Compound & Symmetry & Functional & Result \\
\hline
RaGeB2S6 & P1 & ML-r2SCAN meta-GGA & electronic dielectric constant 5.61 \\
KB$_4$S$_6$F & No. 5 & ML-HSE06 hybrid DFT & electronic dielectric constant 3.79 \\
Mg2PdH4 & Cmcm & ML-HSE06 hybrid DFT & electronic dielectric constant 6.17 \\
CoMgRaF$_6$ & No. 15 & ML-HSE06 hybrid DFT & electronic dielectric constant 2.12 \\
MoSi$_2$O$_7$ & No. 88 & ML-r2SCAN and HSE06 & electronic dielectric constant 2.78 \\
ZnCaBa$_3$P$_2$SeO$_7$ & No. 186 & ML-HSE06 hybrid DFT & electronic dielectric constant 3.70 \\
argyrodite Ag$_8$SiSe$_6$ & No. 31 & ML-HSE06 hybrid DFT & electronic dielectric constant 8.1 \\
Rh$_7$BiRa$_6$Ba$_2$F$_{40}$ & No. 2 & ML-r2SCAN meta-GGA & electronic dielectric constant 2.91 \\
cadmium pyrophosphate (Cd$_2$P$_2$O$_7$) & No. 14 & ML-HSE06 hybrid DFT & electronic dielectric constant 2.89 \\
CaBAl$_3$O$_7$ & No. 4 & ML-HSE06 hybrid DFT & electronic dielectric constant 2.70 \\
AlSF & P4/nmm & ML-HSE06 hybrid DFT & electronic dielectric constant 3.87 \\
NaMg6GaO8 & P4/mmm & ML-r2SCAN meta-GGA & electronic dielectric constant 3.17 \\
Cd$_8$Mg$_8$STe$_3$Se$_{12}$ & No. 5 & ML-r2SCAN meta-GGA & r2SCAN high-frequency relative permittivity 5.35 \\
Ba3TeTa2S9 & P63/m & ML-HSE06 hybrid DFT & electronic dielectric constant 7.11 \\
Li6MgBeCdTe6 & Pna21 & ML-r2SCAN meta-GGA & r2SCAN high-frequency relative permittivity 5.23 \\
SbPO4 & I41/a & ML-r2SCAN meta-GGA & electronic dielectric constant 4.06 \\